Within ML-r2SCAN, rhombohedral CsPbIn9Hf3B14O42 (R3, No. 146) is found to have an estimated energy gap of 3.39 eV.
Within ML-r2SCAN+rVV10, monoclinic Ca5P3O12Br (Cm, No. 8) is found to have an estimated energy gap of 5.78 eV.
Within ML-r2SCAN+rVV10, triclinic Bi2SeO5 (P1, No. 1) is found to have an estimated energy gap of 2.85 eV.
orthorhombic V3La5O7Se6 (Pmmn, No. 59) was studied in ML-r2SCAN, where its estimated energy gap equals 0.00 eV.
Within ML-r2SCAN+rVV10, triclinic InPbF7 (P-1, No. 2) is found to have an estimated energy gap of 2.79 eV.
Zn5AgAs2 (I4/mmm) was studied in ML-r2SCAN+rVV10, where its estimated energy gap equals 0.00 eV.
Within ML-r2SCAN+rVV10, orthorhombic Cd2Eu5Sb5O (Cmcm, No. 63) is found to have an estimated energy gap of 0.00 eV.
SnSi7C8 (F-43m) was studied in ML-r2SCAN+rVV10, where its estimated energy gap equals 1.64 eV.
Within ML-r2SCAN, monoclinic CdNa2F4 (P2_1/c, No. 14) is found to have an estimated energy gap of 4.73 eV.
cubic ZrO (Fm-3m, No. 225) was studied in ML-r2SCAN, where its estimated energy gap equals 0.00 eV.
rhombohedral MgPd2Zr2 (R3, No. 146) was studied in ML-r2SCAN, where its estimated energy gap equals 0.00 eV.
Sc4InSn2O (P2/m) was studied in ML-r2SCAN, where its estimated energy gap equals 0.00 eV.